Estimated by a model fitted to DFT

## monoclinic HfO2, Be at an interstitial site and a vacancy left by a missing O atom on neighbouring sites
ML-predicted HSE06 results
binding energy (positive if they attract) (Fermi level at mid-gap): -0.56 eV